Machine-learning estimates, not calculations

The vacancy–W complex (V_O–W_Hf) in ferroelectric orthorhombic HfO2 was studied in ML-predicted hybrid DFT (HSE06), where its pair binding energy ((W_Hf–V_O) (q = 0) from W_Hf (q = 0) + V_O (q = 0), > 0 is attractive) equals 0.81 eV.
Within ML-hybrid DFT (HSE06), F migration by the vacancy mechanism in SiC (F-43m) (3C, on C's site, paired with a vacancy of C, charge -1) is found to have a migration barrier of 4.24 eV.
Mn on Al's site next to Si on Al's site in wurtzite AlN (P63mc) was studied in ML-estimated hybrid DFT (HSE06), where its pair binding energy ((Mn_Al–Si_Al) (q = 0) from Mn_Al (q = -1) + Si_Al (q = +1), > 0 is attractive) equals 0.67 eV.
The Cr–H complex (Cr_i–H_Si) in c-Si was studied in ML-predicted hybrid DFT (HSE06), where its pair binding energy (neutral defects, > 0 is attractive) equals 2.55 eV.
Y on Hf's site next to interstitial Mn in HfZrO4 (Pc) (an ordered alloy) was studied in surrogate hybrid DFT (HSE06) (remark: shallow levels aren't counted), where its (0/1-) CTL above the VBM equals 3.79 eV.
Within surrogate hybrid DFT (HSE06), the C–N complex (C_i–N_O) in α-Al2O3 (R-3c) is found to have a pair binding energy ((N_O–C_i) (q = -1) from N_O (q = -1) + C_i (q = 0), > 0 is attractive) of 1.13 eV.
Within ML-hybrid DFT (HSE06), the H–Na complex (H_i–Na_Zr) in monoclinic ZrO2 (P21/c) is found to have a pair binding energy ((Na_Zr–H_i) (q = -4) from Na_Zr (q = -3) + H_i (q = -1), > 0 is attractive) of -0.26 eV.
Within ML-estimated hybrid DFT (HSE06), the Ni–Cl complex (Ni_i–Cl_i) in monoclinic Ga2O3 is found to have a pair binding energy (neutral defects, > 0 is attractive) of 0.58 eV.
The S–Na complex (S_N–Na_Ga) in wurtzite GaN was studied in estimated hybrid DFT (HSE06), where its pair binding energy ((Na_Ga–S_N) (q = +1) from Na_Ga (q = 0) + S_N (q = +1), > 0 is attractive) equals 0.74 eV.
Within estimated hybrid DFT (HSE06), the Cr–Se complex (Cr_i–Se_S) in 2H-MoS2 is found to have a pair binding energy ((Se_S–Cr_i) (q = 0) from Se_S (q = 0) + Cr_i (q = 0), > 0 is attractive) of 0.01 eV.